Rough figures, taken from calculations and perturbed at random.

Note that the approximate r2SCAN+rVV10 with HSE06 band edges electron barrier from the lower sheet into the upper for the 2D heterostructure PtTeSe/Sb2Te3 is 0.22 eV.
In the approximate HSE06 (Ansatz, on a learned potential's structure, coarse mesh) description of a Σ5(210) boundary in copper modeled in a 2-fold cell with an interstitial carbon impurity at site 3, the segregation energy per defect is -0.91 eV.
At the approximate r2SCAN level, the unrelaxed work of separation for the crystalline HfWN2–a-ZrO2 interface, interfacial oxygen 4.5 nm⁻² (remark: a learned potential made the glass) is about 5.07 J/m².
Modelling an interstitial copper atom at the interface of In0.5Al0.5As grown on (001)-oriented InP (0.72×10¹⁴ cm⁻²) with approximate r2SCAN, one finds that the segregation energy (from the interior of In0.5Al0.5As) is about 0.0 eV.
Approximate r2SCAN puts the migration barrier (in all three dimensions) for Sb hopping between interstitial positions in zincblende GaP (q = -1) at 1.87 eV.
Estimated metastable transition level above valence band (-2/-3) for a pair made of La substituting for Hf and C substituting for O in ZrHfO4 (Pc, no. 7, ordered alloy) (approximate HSE06): about 3.84 eV.
Turning to a pair made of a vacant In site and Si substituting for In in CuAu-I ordered GaInAs2 (P-4m2, no. 115, ordered alloy) (remark: v_In can rearrange into a lower defect), the approximate HSE06 binding energy (positive if they attract) (between neutral defects) amounts to 0.99 eV.
Result for a pair made of N substituting for O and F substituting for O in zircon-type ZrSiO4, approximate HSE06 level, binding energy (positive if they attract) (F_O(+1) + N_O(-1) → F_O–N_O(0)): 1.05 eV.
Evaluating the segregation energy (from the interior of Si) for an interfacial C_Ge or C_Si defect in the Si0.5Ge0.5/Si(110) heterostructure (0.6×10¹⁴ cm⁻²) (remark: the alloy is an ordered stand-in) with approximate r2SCAN gives about -0.1 eV.
System: migration of the Ge_Si–Va_Si pair in 4H-SiC (q = -2, unpaired electrons: 2); functional: approximate HSE06; migration barrier (within the (0 0 1) plane): 3.50 eV.
The approximate r2SCAN prediction for the migration barrier (in all three dimensions) of N hopping between interstitial positions in diamond-cubic Ge (q = +1) (remark: The final single points moved r2SCAN's barrier by -0.13 eV, so it depends on the k-points, or on which electronic state a run finds) is 0.5 eV.
Our approximate r2SCAN estimate of the segregation energy at the deepest site for the H impurity in Ir at T = 550 K is about -0.6 eV.
System: Ta migration by the interstitial mechanism in ZrSiO4 (I41/amd, zircon-type, charge +2, unpaired electrons: 1); functional: approximate r2SCAN; migration barrier (along [0 0 1]): 0.01 eV.
System: a pair made of Y substituting for Ti and Al substituting for Ti in anatase TiO2 (I41/amd, no. 141); functional: approximate HSE06; metastable transition level above valence band (-1/-2): 1.44 eV.
When K hopping between interstitial positions in α-quartz SiO2 (q = +1) is treated with approximate r2SCAN, the upper bound on the migration barrier (in all three dimensions) is about 1.4 eV.
What does approximate r2SCAN+rVV10 give for the work of separation of a Ru(0001)/B-terminated TiB2(0001) stack? about 4.7 J/m².
